Calculated results with some random noise added

rutile SnO2, complex of the N_O substitutional defect and the F_O substitutional defect at nearest-neighbour separation by approximate HSE06 (remark: F_O–N_O(+6) can rearrange into a lower defect; F_O–N_O(+6) may not be converged; F_O–N_O(+5) may not be converged; the host may rearrange around F_O–N_O(+5); the host may rearrange around F_O–N_O(+6)) => ε(+6/+5) above the valence band maximum 0.64 eV
Hf0.5Zr0.5O2 in hafnia's polar orthorhombic form, with Hf and Zr in alternate (001) planes, Ta at a site normally held by Hf directly beside the Mg-on-Hf substitution by approximate HSE06 (remark: the host may rearrange around Mg_Hf–Ta_Hf(+1)) => position of the +1/0 level above the VBM 1.17 eV
InGaZnO4 (space group P2/m), Hf_In-Si_Ga complex, an ordered alloy by approximate HSE06 => binding energy (positive if they attract) (between neutral defects) -0.16 eV
zinc-blende AlAs, As vacancy beside a vacancy on the Al site by approximate HSE06 (remark: v_Al can rearrange into a lower defect) => pair binding energy for a Fermi level at mid-gap 2.57 eV
wurtzite ZnO, silver substituting for zinc paired with interstitial zinc by approximate HSE06 => reaction energy gain for Ag_Zn(-1) + Zn_i(+2) → Ag_Zn–Zn_i(+1) 1.67 eV
α-Al2O3, one N atom in place of a host O atom with substitutional F on the O site as its nearest neighbour by approximate HSE06 => fixed-charge binding energy (q = +3) -0.54 eV
hexagonal BN, missing nitrogen atom beside the boron vacancy by approximate HSE06 (remark: the host may rearrange around v_B–v_N(-2)) => distance of the -1/-2 level below the conduction band 1.29 eV
diamond cubic Si (space group Fd-3m), Sn replacing a Si atom beside Ga substituting for Si by approximate HSE06 (remark: Ga_Si–Sn_Si(+1) may not be converged) => charge-conserving binding energy for Ga_Si(-1) + Sn_Si(0) + 2 h⁺ → Ga_Si–Sn_Si(+1) 0.12 eV
ferroelectric orthorhombic HfO2, Sr on Hf's site next to Ti on Hf's site by approximate HSE06 (remark: the host may rearrange around Sr_Hf–Ti_Hf(+1); the host may rearrange around Sr_Hf–Ti_Hf(0)) => thermodynamic +1/0 level above the valence band 0.65 eV
Ru (space group P63/mmc), interstitial F diffusion, hcp by approximate r2SCAN => diffusion barrier (along [0 0 1]) 0.67 eV
zinc-blende GaSb, substitutional Be on the Ga site paired with the Be-on-Ga substitution at nearest-neighbour distance by approximate HSE06 => complex binding energy with E_F at the conduction band's bottom -0.2 eV
GaP (space group F-43m), La hopping via vacancies, zinc-blende, on Ga's site, paired with a vacancy of Ga, charge -3 by approximate HSE06 (remark: The r2SCAN search in 216 sites also met a path whose top is at only about 2.2 eV) => migration enthalpy (in all three dimensions) 2.76 eV
α-quartz SiO2, arsenic atom occupying a silicon site beside an arsenic atom occupying a silicon site by approximate HSE06 (remark: the host may rearrange around As_Si–As_Si(0)) => binding energy with pair and constituents neutral 1.94 eV
orthorhombic Si2N2O, interstitially diffusing Ta, q = +2, unpaired electrons: 3 by approximate r2SCAN => migration barrier (along [0 0 1]) 0.8 eV
GaN (space group P63mc), vacancy-mediated Sc diffusion, wurtzite, on Ga's site, paired with a vacancy of Ga, charge -3 by approximate HSE06 => migration barrier (within the (0 0 1) plane) 2.18 eV
litharge-type SnO, Mn(i)(+2), unpaired electrons: 5 by approximate r2SCAN => activation energy for migration (within the (0 0 1) plane) 0.7 eV
4H-SiC, 1NN complex of one B atom in place of a host Si atom with the Mg-on-Si substitution by approximate HSE06 (remark: B_Si–Mg_Si can rearrange into a lower defect) => transition level above valence band (0/-1) 0.54 eV
GeO2 (space group P42/mnm), diffusing Sn interstitials with charge +4, rutile by approximate r2SCAN => migration barrier (along [0 1 0]) 2.53 eV
C (space group Fd-3m), Ge_C-Sn_C pair by approximate HSE06 (remark: Ge_C–Sn_C(+2) may not be converged; Ge_C–Sn_C(+1) may not be converged) => thermodynamic charge transition level (+2/+1) from the valence band 0.53 eV
SiGe, ordered as zinc blende (the real alloy is random), B on Si's site next to interstitial F by approximate HSE06 (remark: B_Si–F_i(0) can rearrange into a lower defect; B_Si–F_i can rearrange into a lower defect; B_Si(-1) can rearrange into a lower defect; F_i(+1) can rearrange into a lower defect; F_i can rearrange into a lower defect) => binding energy when E_F lies at the valence band's top 0.65 eV
monoclinic ZrO2, one Cl atom in place of a host O atom and Y on the Zr sublattice on neighbouring sites by approximate HSE06 => binding energy in the neutral charge state 5.12 eV
HfSiO4 (space group I41/amd), +2 state of the interstitial Ni atom, zircon-type, unpaired electrons: 2 by approximate r2SCAN => migration enthalpy (along [0 0 1]) 0.82 eV
rhombohedral LaAlO3, Sb interstitial, q = +1 by approximate r2SCAN (remark: r2SCAN's barrier changed by -0.58 eV from the smaller supercell to the larger, so it may not be converged in the cell's size; The lowest form's or the saddle's largest moves, in the smaller cell and then in HSE06, add up to over 0.8 Å, so HSE06's value is less sure) => migration energy (in all three dimensions) 1.83 eV
diamond-cubic Ge (space group Fd-3m), substitutional S on the Ge sublattice by approximate HSE06 => location of ε(+1/0) above the valence band edge 0.63 eV
TiO2 (space group I41/amd), Co in interstitial configuration, q = +3, anatase, unpaired electrons: 2 by approximate r2SCAN => migration barrier (in all three dimensions) 0.9 eV
wurtzite AlN (space group P63mc), Mg on Al's site next to a vacancy of Al by approximate HSE06 (remark: Mg_Al–v_Al(+2) can rearrange into a lower defect; the host may rearrange around Mg_Al–v_Al(+2); Mg_Al–v_Al can rearrange into a lower defect; v_Al can rearrange into a lower defect) => binding energy (positive if they attract) (Mg_Al(0) + v_Al(+1) + h⁺ → Mg_Al–v_Al(+2)) 0.83 eV
β-Si3N4, P_Si-V_Si complex by approximate HSE06 (remark: P_Si–v_Si(-5) may not be converged; P_Si–v_Si can rearrange into a lower defect) => ε(-3/-5) measured down from the conduction band edge 0.19 eV
zinc-blende ZnSe, Li on the Zn sublattice adjacent to the Se vacancy by approximate HSE06 => energy of the +1/-1 transition below the conduction band bottom 1.15 eV
fluorite-type CoSi2, O(i) by approximate r2SCAN => migration barrier (in all three dimensions) 1.12 eV
Rh (space group Fm-3m), vacancy-mediated Sn_Rh (V_Rh partner), fcc by approximate r2SCAN => activation energy for migration (in all three dimensions) 1.4 eV
C-type Sc2O3, one N atom in place of a host O atom in the first coordination shell of substitutional Si on the Sc site by approximate HSE06 => binding energy (positive if they attract) (N_O(+2) + Si_Sc(+1) → N_O–Si_Sc(+3)) 0.71 eV
2H-WSe2 (space group P63/mmc), N_Se-V_W complex by approximate HSE06 => binding energy (positive if they attract) (N_Se(-1) + v_W(-1) → N_Se–v_W(-2)) -0.34 eV